Estimates, from a fitted model

Columns: ML-estimated static dielectric constant; ML-estimated thermal conductivity [W m⁻¹ K⁻¹]; ML-estimated volume per atom [Å³]
Gd6Ta4Mn3Co5O30 is 22.2, 1.6, 11.62
BaFe3Ti4O12 is 65, 2.0, 11.03
B6BaC3Eu6H2O26 is 10.4, 3.5, 11.13
Tl2Ga3Sb2P3 is 18.3, 2.6, 25.5
Ba2NiGe2O7 is 9.0, 2.6, 16.06
Na2MoCO6 is 8.6, 1.9, 12.76
K2WSO3 (C2/m, No. 12) is 7.1, 1.3, 20.8
Sr5Ta3.9Nb0.1O15 (P-3m1, No. 164) is 36.0, 1.8, 13.35
K1.8Cs0.2Nd1.86Nb3O10 is 41.3, 6.4, 14.10
Si2SnC2O2 is 10.7, 9, 14.44
Sr4Ge2.1Ti0.9O10 is 16.3, 1.6, 14.45
B3AsO6 is 5.7, 5.7, 11.32
Li8Ce0.96Ti0.04O6 is 12.1, 4.7, 9.77
LaO6SbZn2 is 17.9, 2.9, 12.50
Ba4YB3O10 is 11.7, 1.6, 15.19
Ba6MgZr3Ta2O18 is 33.1, 2.8, 14.29
Rb2Te5 is 16.8, 0.73, 39.3
Tb0.98Ca0.02CoO3 is 16.4, 4.1, 10.36
Ge3(GaO3)4 (I-43d, No. 220) is 7.8, 6.4, 12.61
Cs2Na2TiO4 is 9.8, 0.9, 18.78
Tm3Al5S12 is 12.2, 2.1, 20.1
Li2MgMnO4 is 11.7, 4.0, 8.73
Ba2Ca3Ta4O15 is 35.9, 1.6, 13.57
MnZrMoO6 is 17.7, 2.2, 12.39
GdFe0.8Ga0.2O3 is 26.9, 3.8, 11.70
Sc0.07Al0.93N is 10.6, 16, 10.70
Sr2.99Eu0.01Al2O6 is 12.2, 3.1, 13.26
NaCuAs0.92P0.08O4 is 7.5, 2.8, 12.55
Ba3Ta2FeO9 is 29.4, 2.1, 13.76
Sr2Ta0.9Nb0.1InO6 is 23.8, 3.1, 13.41
Ti2NiO5 (Cmcm, No. 63) is 19.5, 4.0, 11.10
Li3SbB0.0543La0.0047O4.089 is 10.7, 3.5, 9.51